Estimates only: a machine-learned model predicted what each named method would give, and no value below is a calculation or measurement. Some random noise has been added.

In the ML-r²SCAN description of Cu(001)/α-cristobalite-structured SiO2(101) with silicon at a dose of 9.8e14 cm^-2 between film and substrate (remark: not checked against measurements), the relaxed work of separation (cost per unit area of detaching the film, with the impurity on the more favourable face) is 0.06 J m-2.
The work of separation after relaxation obtained with ML-r²SCAN for TiN(001) on TaN-terminated Ta2N(11-21) with 10.8 sulfur atoms per square nanometre between them (remark: not checked against measurements) is about 1.0 J m-2.
For the work of separation for In(101) on NbB(010) with a sheet density of 2.6e14 oxygen atoms per cm² between them (remark: not checked against measurements), the ML-r²SCAN value is 2.07 J m-2.
According to ML-r²SCAN+rVV10, the impurity-modified work of separation for baddeleyite-structured ZrO2(001) coated with Fe(110), with 7.5 titanium atoms per square nanometre at the boundary (remark: this method failed a lab check: a work of adhesion's change between two substrates) equals 2.0 J m-2.
The ML-r²SCAN value of the relaxed film-substrate work of separation for the Au(001)-on-LiTaO3(10-10) interface carrying 5.0e14 atoms/cm² of chromium (remark: not checked against measurements) is about 0.5 J m-2.
